Estimated by a model fitted to DFT

crystal, symmetry, case, method, result
4H-SiC, -, Te–Na complex (Te_Si–Na_i), ML-estimated HSE06 hybrid DFT, E_bind for Te_Si^0 + Na_i^1+ → (Te_Si-Na_i)^1+ (energy released on pairing) 0.47 eV
polar orthorhombic HfO2, Pca21, W–W complex (W_Hf–W_Hf), ML-HSE06 hybrid DFT, E_bind for W_Hf^3- + W_Hf^3- → (W_Hf-W_Hf)^6- (energy released on pairing) -0.42 eV